Estimates for ideal, clean interfaces

When a NbRu(101)/PbBr2(001) junction is calculated with ML-r2SCAN+rVV10 (remark: this method failed a lab check: work of separation), the work of separation is 1.4 J/m^2.

When Im-3m W(110) on P4/mcc NbTe4(110) is calculated with ML-r2SCAN+rVV10, the work of separation is 2.2 J/m^2.

When a Sb2Se3(100)/InSb(110) junction is calculated with ML-r2SCAN+rVV10, the work of separation is 0.2 J/m^2.

When P4/mmm TiAl(001) on P63/mmc BaAgP(10-10) is calculated with ML-r2SCAN+rVV10 (remark: this method failed a lab check: work of separation), the work of separation is 2.2 J/m^2.